1. Os(0001) on Ta2C(01−11) (anti-CdI2 structure): ML-r2SCAN+rVV10 (remark: this method failed a lab check) work of separation 4.91 J/m²
2. Mn5Nb2Ti3 (Amm2), (101) surface: ML-r2SCAN surface energy 2.20 J/m²
3. LaPt2Ga (Fm-3m): ML-r2SCAN+rVV10 bulk modulus 113 GPa
4. V4LiAlN2 (P-6m2): ML-r2SCAN shear modulus 107 GPa
5. B2Mg2MnO6 (P-1): ML-r2SCAN+U mean electron effective mass 0.51 electron masses
6. BaPd2S4 (P21/m), hydrogen in an interstitial position, growth conditions giving the lowest defect formation energy: ML-r2SCAN with HSE06 band edges (remark: further charges may be stable) formation energy with Fermi level in mid gap 1.15 eV
7. Co (I-43m), dilute Sr solute: ML-r2SCAN heat of solution from its element 4.12 eV
8. Mo5Si3 (101) on SiC2N4 (110), lattice match 3: ML-r2SCAN+rVV10 with HSE06 band edges (remark: this method failed a lab check) electron barrier 2.92 eV
9. MnCu6Pd2F18 (P1): ML-r2SCAN+U and HSE06 static dielectric constant 7.0
10. F2STc (P21), (10-1) surface, from the bulk band edges: ML-r2SCAN ionization potential 6.44 eV
11. LaMoO6Sr2 (P21/c): ML-HSE06, on the structure from r2SCAN+U electronic permittivity 4.44
12. amorphous aluminum gallium indium hafnium oxide (Al0.35Ga0.26In0.2Hf0.19O1.595): ML-r2SCAN+rVV10 (remark: a learned potential made the glass) density 5.88 g/cm³
13. Ga3Se9Sr5Te2Y (R-3m): ML-r2SCAN+rVV10 shear modulus 19.4 GPa
14. Cu2Se3Si (Cc): ML-r2SCAN hole mass 0.68 m_e
15. Os(0001) on SrO(001) (rock salt structure): ML-r2SCAN+rVV10 with HSE06 band edges electron barrier 2.77 eV
16. NTl3Zr4 (R-3m), (01-18) surface: ML-RPBE adsorption energy of N by RPBE -1.88 eV
17. amorphous Si62Al28Y10 oxide: ML-r2SCAN (remark: a learned potential made the glass) estimated gap with tail states 4.69 eV
18. ZrSiS/1L MoSe2 junction: ML-r2SCAN+rVV10 unrelaxed work of separation 0.30 J/m²
19. ZnSn4O8 (Cm): ML-r2SCAN+U hole mass 1.59 m_e
20. amorphous Zn17Te47Se36: ML-r2SCAN (remark: a learned potential made the glass) static dielectric constant 23.8
21. CsKPbCl6 (P312): ML-r2SCAN+rVV10 formation energy -1.56 eV per atom
22. S2SeTeW2 (P-1): ML-r2SCAN and r2SCAN+rVV10 electronic permittivity 12.4
23. R-3c AlF3(10-11) on P63mc PbI2(0001) [4H polytype]: ML-r2SCAN+rVV10 (remark: this method failed a lab check) work of separation 0.15 J/m²
24. BaCdF7Ga (C2/c): ML-r2SCAN shear modulus 25.5 GPa
25. Ag (100)/1L WSSe (Se side down) junction: ML-r2SCAN+rVV10 with HSE06 band edges (remark: this method failed a lab check) electron barrier 0.76 eV
26. TaRuGe (Ima2), Ru and Ta on each other's sites, charge: 0: ML-r2SCAN energy to exchange two nearby atoms 0.79 eV
27. amorphous Ge-S-Ga-Sb (33 at.% S, 23 at.% Ga and 2 at.% Sb, balance Ge): an ML model of a learned potential density 4.15 g/cm³
28. Bi3InO6 (R-3), tin substituting for bismuth, growth conditions giving the lowest defect formation energy: ML-r2SCAN with HSE06 band edges (remark: further charges may be stable) formation energy with Fermi level in mid gap 1.02 eV
29. Bi7Nb24CrO72 (P1): ML-r2SCAN estimated band gap 2.05 eV
30. Mg5OS4 (R-3m): ML-HSE06+D3 formation energy -1.82 eV per atom
31. a-Ca2Tm2O5 on a GaN substrate: ML-r2SCAN with hybrid band edges (remark: a learned potential made the glass; this method failed a lab check; 4f levels left out) electron barrier 1.29 eV
32. amorphous Se-Te-Ge-Si (19 at.% Te, 18 at.% Ge and 11 at.% Si, balance Se): ML-r2SCAN+rVV10 (remark: a learned potential made the glass) formation energy -0.20 eV/atom